Estimates from a network trained on simulations for known or invented materials (not calculations):

Pd3PtSr2Zn4 [P-4m2, tetragonal] by ML-r2SCAN -> free-carrier plasma frequency 4.3 eV
NbFO5 [P1] by ML-r2SCAN+rVV10 -> mh* 5 m_0
Li2RhPt [F-43m] by ML-r2SCAN (remark: without LO-TO splitting) -> top zone-centre optical mode 432 1/cm
titanium diphosphate (TiP2O7) [P2_1, monoclinic] by ML-r2SCAN (remark: without LO-TO splitting) -> top zone-centre optical mode 1284 1/cm
indium-germanium-selenium glass (5 at.% In, 23 at.% Ge and 72 at.% Se) by ML-r2SCAN (remark: a learned potential made the glass) -> static dielectric constant ε0 9
MgAl3GeN5 [Pmn21] by ML-r2SCAN -> electronic part of the relative permittivity at the r²SCAN level 4.4
FeMoO7P [P-1, triclinic] by ML-HSE06 -> optical permittivity ε_opt 3.5
CsO8Pd2Sc2(1 0 0) slab [P4_2/m, tetragonal] by ML-RPBE -> energy of hydrogen adsorption with the revised Perdew–Burke–Ernzerhof (RPBE) functional -2.0 eV
barium zinc fluoride (010) with a cadmium fluoride (110) overlayer by ML-r2SCAN+rVV10 with HSE06 band edges -> ΔEv (CdF2 relative to BaZnF4) 0.0 eV
Hf2IrMo [Fm-3m, cubic] by ML-r2SCAN -> predicted band gap 0.0 eV
a-ZrO2 with a TcNb metal gate by ML-r2SCAN (remark: a learned potential made the glass; this method failed a lab check) -> Φm,eff 4.0 eV
a-ZrO2 with a crystalline Ag3Ti metal gate by ML-r2SCAN (remark: a learned potential made the glass) -> work of separation W_sep without relaxation 2.3 J/m2
germanium-antimony-selenium glass (29 at.% Ge, 13 at.% Sb and 58 at.% Se) by ML-r2SCAN+rVV10 (remark: a learned potential made the glass) -> Young's modulus E 21 GPa
nickel gallium oxide (NiGa2O4) [P4_122, tetragonal], (1 1 2) facet, from the bulk band edges by ML-HSE06 -> ionisation energy 7.3 eV
amorphous Al44Mg32Si24 oxide by ML-r2SCAN (remark: a learned potential made the glass) -> predicted bandgap with tail states 4.1 eV
NiRuO4·H2O [C2/c, monoclinic], at T = 300 K by ML-r2SCAN+U -> lattice thermal conductivity κ_pure of isotopically pure material 9 W m-1 K-1
GaNi8O7ScY2 [P-4m2, tetragonal] by ML-r2SCAN -> formation energy -1.7 eV per atom
Zr16.7Hf9.7La8.3O65.3 glass by ML-r2SCAN+rVV10 (remark: a learned potential made the glass) -> Young's modulus E 122 GPa
Cu3MoO3 [I4/mmm, tetragonal], V_O (q = 0), oxygen-rich environment by ML-r2SCAN -> formation enthalpy 3.6 eV
MnNaNd3O12Ti3 [R3m, rhombohedral] by ML-r2SCAN+U -> electron effective mass 2.2 m_0
KNa3S6Zr2 [C2/m, monoclinic] by ML-r2SCAN+rVV10 -> mh* 1.0 m_0
lithium metasilicate-type lithium metasilicate (100) covered by copper (001) by ML-r2SCAN+rVV10 with HSE06 band edges -> electron Schottky barrier 3.2 eV
Ir3Sn on amorphous Al2O3 by ML-r2SCAN (remark: a learned potential made the glass) -> work of separation W_sep without relaxation 0.7 J/m2
Si14.8Ta11.6Ti5O68.6 glass by an ML model of a learned potential -> ρ_mass 4.1 g/cm3
O3SiTl [P-31m, trigonal], V_O by ML-r2SCAN with HSE06 band edges (remark: further charges may be stable) -> (1+/0) thermodynamic transition level above the valence band edge 1.7 eV
Ir4Si10Ti5 [P4/mbm, tetragonal] by ML-r2SCAN -> shear modulus of elasticity 91 GPa
Al8AuBa4Ir7 [P4/nmm, tetragonal] by ML-r2SCAN -> predicted band gap 0.0 eV
PtRh6Zn [P1, triclinic] by ML-r2SCAN -> shear modulus of elasticity 114 GPa
germanium (100) covered by LaRh2 by ML-r2SCAN with HSE06 band edges (remark: this method failed a lab check) -> electron Schottky barrier 0.4 eV
C3U2W2 [C2/m, monoclinic] by ML-r2SCAN -> formation energy -0.3 eV per atom
amorphous Si79Al17Sr4 oxide by an ML model of a learned potential -> ρ_mass 2.3 g/cm3
FInO5Se2 [C222_1, orthorhombic] by ML-r2SCAN (remark: without LO-TO splitting) -> top zone-centre optical mode 895 1/cm